Task: estimate the ML-r2SCAN+rVV10 result for SnAg$_2$CaBaTe$_4$ [Pc, #7].
Answer: bulk modulus 37.5 GPa

Task: estimate the ML-r2SCAN+rVV10 result for a neutral S-site vacancy (VS) in ZrSrB$_2$S$_6$ [R$\bar{3}$, #148] (S-rich chemical potentials).
Answer: formation energy 3.56 eV